Machine-learning estimates, not calculations

1. cubic LaCd (111) covered by tetragonal V5Si3 (110): ML-estimated r²SCAN+rVV10 work of interfacial separation 2.67 J/m2
2. orthorhombic OsP2 (101) covered by cubic Si (100): ML-estimated r²SCAN+rVV10 work of interfacial separation 2.55 J/m2
3. rhombohedral Sb2TeSe2 (0001) covered by cubic MgO (100): ML-estimated r²SCAN+rVV10 work of interfacial separation 0.32 J/m2
4. tetragonal BaMoO4 (101) covered by cubic Rh (110): ML-estimated r²SCAN+rVV10 (remark: this method failed a lab check: work of separation) work of interfacial separation 0.89 J/m2
5. cubic LaPd3 (100) covered by hexagonal Hf (0001): ML-estimated r²SCAN+rVV10 work of interfacial separation 4.49 J/m2
6. tetragonal TaO2 (100) covered by cubic YSb (100): ML-estimated r²SCAN+rVV10 work of interfacial separation 1.02 J/m2
7. P-31m Ta2N(0001) on Fm-3m HfO2(111): ML-estimated r²SCAN+rVV10 (remark: this method failed a lab check: work of separation) work of interfacial separation 2.32 J/m2
8. trigonal Ac2O3 (0001) covered by cubic Rb2Se (111): ML-estimated r²SCAN+rVV10 work of interfacial separation 0.2 J/m2
9. cubic Al (110) covered by cubic Ir2P (111): ML-estimated r²SCAN+rVV10 work of interfacial separation 3.9 J/m2
10. Imm2 Cu2SnTe3(121) on R3m GeTe(11-20): ML-estimated r²SCAN+rVV10 (remark: this method failed a lab check: work of separation) work of interfacial separation 0.52 J/m2
11. interface between Zr (0001) and W2C (111) (ζ-Fe2N type): ML-estimated r²SCAN+rVV10 (remark: this method has passed no lab check, and failed one on pairs that react) work of separation (WoS) 4.35 J/m2
12. Im-3m Cr(110) on P63/mmc Cr2AlC(10-10): ML-estimated r²SCAN+rVV10 work of interfacial separation 4.01 J/m2
13. interface between Co (0001) and CaWO4 (112) (scheelite type): ML-estimated r²SCAN+rVV10 (remark: this method failed a lab check: a work of adhesion's change between two substrates) work of separation (WoS) 0.83 J/m2
14. cubic Ag2O (110) covered by cubic MgPd (100): ML-estimated r²SCAN+rVV10 (remark: this method failed a lab check: work of separation) work of interfacial separation 3.91 J/m2
15. rhombohedral RbLaS2 (0001) covered by cubic BaF2 (111): ML-estimated r²SCAN+rVV10 work of interfacial separation 0.22 J/m2
16. cubic GaSb (100) covered by cubic CaS (100): ML-estimated r²SCAN+rVV10 work of interfacial separation 0.45 J/m2
17. rhombohedral Zn2SiO4 (11-20) covered by cubic Ge (100): ML-estimated r²SCAN+rVV10 work of interfacial separation 1.35 J/m2
18. cubic KF (100) covered by orthorhombic BaMgF4 (010): ML-estimated r²SCAN+rVV10 work of interfacial separation 0.35 J/m2
19. Fm-3m ThP(100) on Fm-3m Fe3Si(100): ML-estimated r²SCAN+rVV10 work of interfacial separation 3.34 J/m2
20. hexagonal GaN (10-10) covered by orthorhombic Cu2MgSiSe4 (110): ML-estimated r²SCAN+rVV10 work of interfacial separation 0.78 J/m2
21. cubic LaH2 (111) covered by cubic Na (100): ML-estimated r²SCAN+rVV10 work of interfacial separation 0.51 J/m2
22. cubic InP (110) covered by cubic ScPd3 (110): ML-estimated r²SCAN+rVV10 (remark: this method failed a lab check: work of separation) work of interfacial separation 2.51 J/m2
23. P4/mbm Ta3B2(110) on P4/nmm BaHCl(101): ML-estimated r²SCAN+rVV10 (remark: this method failed a lab check: work of separation) work of interfacial separation 1.47 J/m2
24. interface between Li (110) and Pd2Si (11−21) (Fe2P type): ML-estimated r²SCAN+rVV10 (remark: this method has passed no lab check, and failed one on pairs that react) work of separation (WoS) 2.29 J/m2